Values estimated by a neural network for possibly hypothetical materials (not first-principles results):

| Crystal | Space group | Theory | Cohesive energy (E_coh) [eV atom⁻¹] |
|---|---|---|---|
| orthorhombic TiNi21Te4As15Ir7 | Pmm2, no. 25 | ML-r2SCAN meta-GGA | 4.5 |
| monoclinic La3VSb3 | C2/m, no. 12 | ML-r2SCAN meta-GGA | 4.5 |